Estimates, from a fitted model

# ML-estimated bandgap [eV]; ML-estimated optical dielectric constant
PrBe3P3: 0.45 11.3
Hf3Si4Ag8S18: 2.33 6.3
NaH4Ta3OIN3: 2.13 5.3
Ho2Zr2O7: 4.81 4.20
CoI1.8N0.2O6: 3.41 3.85
CdIn0.9Sc0.1AsS: 1.24 7.8
Ag3Bi6IO10: 2.34 6.0
Cr32S21Ir6 (P31m): 0.54 14.9
Rb3Lu3Mn2SiS10: 2.58 4.59
Hg0.3Zn0.7S: 2.28 5.8
BiFe24Se56I9N4: 1.00 9.6
CsSmSnS4: 2.68 4.82
NaEu3AlZn2Te7: 1.53 7.6
Co2GeB2O8: 2.79 3.85
Al0.7Ga0.3CuSe2: 2.23 6.5
K2Sr6S7: 3.76 3.98
In5TeAs4: 0.43 11.9
Mg1.7CaZn0.3Bi2: 0.18 13.3
Sr2Li0.06Cu0.94O3: 1.49 5.2
Eu2VNiO6: 1.43 6.1
In3Bi6S10O: 1.18 11.3
ordered Cs0.5Rb0.5AsS4: 2.51 4.37
Zn0.02Cd0.98Se: 1.74 6.1
Ba4Na9Tb3Mg2Sb10: 0.81 8.9